{"compound": "Cu3VS4(100)/BaTiF6(11-20) interface", "method": "ML-r2SCAN+rVV10 with HSE06 band edges", "valence-band offset (film minus the substrate) [eV]": 5.21}
{"compound": "tetragonal Sn", "space_group": "No. 141", "system": "Ga in dilute solid solution", "method": "ML-DFT (r2SCAN)", "enthalpy of dissolution of the solute from its elemental form [eV]": 0.26}